Estimated by a model fitted to DFT

crystal & symmetry & system & functional & result \\
\hline
InGaZnO4 & P2/m & complex of a rhenium atom occupying an indium site and a V_O vacancy, an ordered alloy & ML-estimated HSE06 & binding energy (positive if they attract) (Re_In(+4) + v_O(+2) → Re_In–v_O(+6)) -1.77 eV \\
bixbyite In2O3 & - & W on In's site next to interstitial C & ML-predicted HSE06 & charge-conserving binding energy for W_In(+3) + C_i(0) + e⁻ → W_In–C_i(+2) 1.59 eV \\